Formula	Symmetry	System	Theory	Remark	Result
LiTi2Al3	P4/mmm, No. 123	-	ML-DFT-r2SCAN	-	transverse speed of sound 4.48 km s⁻¹
Cu3Au2In8	Cmmm	-	ML-DFT-r2SCAN	-	minimum plasma energy ħω_p 6.34 eV
Y4NbVZn3Ru3	P4, No. 75	-	ML-DFT-r2SCAN	-	elastic stiffness C11 163 GPa
Sc4MgS7	Cm	-	ML-r2SCAN+rVV10	-	me* (DOS) 1.17 m₀
SrW5Si3	I4/mmm, No. 139	-	ML-DFT-r2SCAN	-	root mean square (RMS) electron velocity on the Fermi surface 3.93 ×10⁵ m/s
ScRu4La6	I-42m, No. 121	-	ML-DFT-r2SCAN	-	solar absorptance αs (opaque) 41.1 %
Mn2VO4	C2/c	at 300 K	ML-r2SCAN+U	-	median vg of heat-carrying phonons 3.38 km s⁻¹
Al6In15Ni2Sn4Bi3	Cmmm, No. 65	-	ML-r2SCAN+rVV10	-	absorptive part of the interband relative permittivity at 1 eV 71
CuVO3	R-3	Mn on Cu's site, in the growth that favours it most	ML-r2SCAN with HSE06 band edges	further charges may be stable	formation energy E_f of the defect with charge +1 for a Fermi level at the top of the valence band -0.61 eV
Be3Ga2	R-3m	-	ML-DFT-r2SCAN	-	elastic stiffness C33 173 GPa
V6MoRu	P4/mmm, No. 123	-	ML-DFT-r2SCAN	-	ρλ figure of merit along the worst transport axis 7.3 ×10⁻¹⁶ Ω m²
La2ZnSe4	Fd-3m	-	ML-r2SCAN+rVV10 shifted to the HSE06 gap	-	linear absorption coefficient (direct transitions, 589 nm) 2.2 per μm